Rough figures, taken from calculations and perturbed at random

At the approximate DFT-HSE06 level, C$_{\mathrm{O}}$-Sc$_{\mathrm{Zr}}$ in monoclinic O$_2$Zr (remark: C_O–Sc_Zr(+3) has rearranged away from the named sites) shows an E$_c$ − ε(+3/+5) of 2.78 eV.

According to approximate DFT-HSE06, Na$_{\mathrm{Ca}}$-v$_{\mathrm{Ca}}$ in α-CaF$_2$ (remark: the host may rearrange around Na_Ca–v_Ca(0); the host may rearrange around Na_Ca–v_Ca(-1)) has an E$_c$ − ε(-1/0) of 8 eV.

At the approximate DFT-HSE06 level, Si$_{\mathrm{Hf}}$-W$_{\mathrm{Hf}}$ in monoclinic HfO$_2$ shows an E$_c$ − ε(+2/+3) of 5.46 eV.

At the approximate DFT-HSE06 level, Se$_{\mathrm{Si}}$-Se$_{\mathrm{Si}}$ in diamond cubic Si (#227) shows an E$_c$ − ε(+1/+2) of 0.55 eV.

At the approximate DFT-HSE06 level, the point defect F$_{\mathrm{Te}}$ in sphalerite-type CdTe shows an E$_c$ − ε(-1/+1) of -0.46 eV.

According to approximate DFT-HSE06, C$_{\mathrm{O}}$-Hf$_{\mathrm{In}}$ in bixbyite In$_2$O$_3$ (remark: at or just beyond a band edge in HSE06) has an E$_c$ − ε(-1/0) of -0.32 eV.

According to approximate DFT-HSE06, Ga$_{\mathrm{Zn}}$-H$_{\mathrm{i}}$ in monoclinic GaInO$_4$Zn (#10) (ordered alloy structure) (remark: at or just beyond a band edge in HSE06) has an E$_c$ − ε(0/+2) of -0.2 eV.

According to approximate DFT-HSE06, Sr$_{\mathrm{La}}$-v$_{\mathrm{O}}$ in A-type La$_2$O$_3$ has an E$_c$ − ε(-3/-1) of -0.04 eV.

At the approximate DFT-HSE06 level, Hf$_{\mathrm{Al}}$-Mg$_{\mathrm{Al}}$ in θ-Al$_2$O$_3$ shows an E$_c$ − ε(-2/-1) of 0.9 eV.

At the approximate DFT-HSE06 level, Si$_{\mathrm{Hf}}$-H$_{\mathrm{i}}$ in zircon-type HfO$_4$Si shows an E$_c$ − ε(-1/+1) of 3.52 eV.

According to approximate DFT-HSE06, Al$_{\mathrm{Ga}}$-C$_{\mathrm{O}}$ in β-Ga$_2$O$_3$ (#12) (remark: Al_Ga–C_O(+4) has rearranged away from the named sites; Al_Ga–C_O(+2) has rearranged away from the named sites; the host may rearrange around Al_Ga–C_O(+2)) has an E$_c$ − ε(+2/+4) of 1.6 eV.

According to approximate DFT-HSE06, Be$_{\mathrm{Ga}}$-Mn$_{\mathrm{Ga}}$ in wurtzite GaN (#186) has an E$_c$ − ε(-2/-1) of 1.19 eV.

According to approximate DFT-HSE06, Mg on Hf's site next to Y on Zr's site in HfZrO4 (Pc) (an ordered alloy) (remark: the host may rearrange around Mg_Hf–Y_Zr(+1); the host may rearrange around Mg_Hf–Y_Zr(0)) has a donor ionization energy (0/+1) of 4.98 eV.